Task: estimate the ML-HSE06 result for LiSc(SeO4)2 (space group I-4).
Answer: high-frequency dielectric constant ε_∞ 3.52

Q: What does ML-HSE06 give for monoclinic Sr2PtSbO6 (space group C2/m)?
A: The high-frequency dielectric constant ε_∞ is 4.73.

Q: What does ML-HSE06 give for BaO (space group Pm-3m)?
A: The high-frequency dielectric constant ε_∞ is 4.27.

Q: What does ML-HSE06, on the structure from r²SCAN give for Mg2In2O5 (space group P4/mbm)?
A: The ε_∞ (HSE06) is 3.56.

Q: What does ML-r2SCAN give for Cs2Li2Pb2I7Cl (space group Pmm2)?
A: The ε_∞ (r2SCAN) is 4.32.

Task: estimate the ML-r²SCAN and HSE06 result for cubic CsPaO3 (space group Pm-3m).
Answer: high-frequency dielectric constant ε_∞ 4.14

Q: What does ML-r2SCAN give for tetragonal Ba2MgB2Se3S3 (space group P-4m2)?
A: The ε_∞ (r2SCAN) is 4.80.

Task: estimate the ML-r2SCAN result for orthorhombic CuIn3Se5 (space group Fdd2).
Answer: ε_∞ (r2SCAN) 8.3

Q: What does ML-r2SCAN give for orthorhombic Ga5P3Te3 (space group Pmm2)?
A: The high-frequency dielectric constant ε_∞ is 10.3.

Q: What does ML-HSE06 give for MnTi3O8 (space group R-3m)?
A: The high-frequency dielectric constant ε_∞ is 5.35.

Task: estimate the ML-HSE06 result for triclinic MnZnGe4Bi2S10O4 (space group P-1).
Answer: high-frequency dielectric constant ε_∞ 5.64

Task: estimate the ML-r2SCAN result for Be2BGeReN5 (space group C2221).
Answer: ε_∞ (r2SCAN) 7.55

Q: What does ML-r2SCAN give for tetragonal CsRbNa2Li12Si4O16 (space group I4/m)?
A: The ε_∞ (r2SCAN) is 2.63.

Q: What does ML-r2SCAN give for CdAl2GeP4 (space group I-42m)?
A: The ε_∞ (r2SCAN) is 8.9.

Task: estimate the ML-r2SCAN result for monoclinic LiCa2Sm2SN3 (space group P21/c).
Answer: ε_∞ (r2SCAN) 6.89

Q: What does ML-r2SCAN give for orthorhombic CuMgInTe3 (space group C2221)?
A: The high-frequency dielectric constant ε_∞ is 8.5.